Machine-learning estimates, not calculations

Crystal & Space group & System & Method & Remark & Result \\
\hline
BAs & F-43m & diffusing Se interstitials carrying total charge +1, zinc-blende & surrogate r2SCAN & - & rate-limiting migration barrier 1.84 eV \\
hexagonal La2O3 & - & Ba on La's site next to interstitial Li & ML-HSE06 & - & pair binding energy for a Fermi level at the conduction band's bottom 0.05 eV \\
ZnTe & F-43m & Hf_int carrying total charge +4, zinc-blende & ML-estimated r2SCAN & - & migration enthalpy 1.63 eV \\
wurtzite AlN & P63mc & Fe substituting for Al immediately neighbouring one Fe atom in place of a host Al atom & ML-predicted HSE06 & shallow levels aren't counted & (0/-1) level measured from the valence band maximum 3.33 eV \\
ZnSe & F-43m & vacancy-mediated P diffusion, zinc-blende, on Se's site, paired with a vacancy of Se, charge 0 & ML-predicted r2SCAN & - & long-range migration barrier 1.93 eV \\
zinc-blende GaP & F-43m & vacancy of P next to a vacancy of P & surrogate HSE06 & shallow levels aren't counted & 0/-2 level, VBM-referenced 1.38 eV \\
α-quartz SiO2 & - & As at a site normally held by Si directly beside interstitial Li & ML-estimated HSE06 & shallow levels aren't counted & transition level above valence band (+1/0) 2.85 eV \\
HfZrO4 & Pc & Si substituting for Zr and the Ca-on-Zr substitution on neighbouring sites, an ordered alloy & surrogate HSE06 & - & binding energy associated with Ca_Zr(0) + Si_Zr(0) → Ca_Zr–Si_Zr(0) 1.26 eV \\